To the reader: each result here is what a machine-learned model estimates the named functional would give, not a calculation or measurement. Some random noise has been added.

The short answer is that the ML-r²SCAN dopant segregation energy for interstitial zinc at the interface of TiNi₂Ga on Si(111) (remark: an idealized interface) is about -0.78 eV.
Here the bulk-to-interface segregation energy for a substitutional selenium atom at the junction of NiGa and SiGe(100) (remark: an idealized interface) is given by ML-r²SCAN as -1.46 eV.
Question: For one zirconium atom in an interstitial position where NiGe (MnP type) meets Ge(111) (remark: an idealized interface), what is the interface segregation energy (lowest-energy interface site minus semiconductor bulk site) in ML-r²SCAN? Answer: -2.6 eV.
Evaluating the segregation energy per dopant atom for an interface between Sc₃In and Si(110) containing a single fluorine interstitial (remark: an idealized interface) with ML-r²SCAN gives -2.90 eV.
[ML-r²SCAN] The segregation energy (minimum dopant energy over interface sites minus its energy within the semiconductor) for a single aluminum atom replacing Si at the interface of Ga (α-gallium) on Si(100) (remark: an idealized interface) is about -1.18 eV.
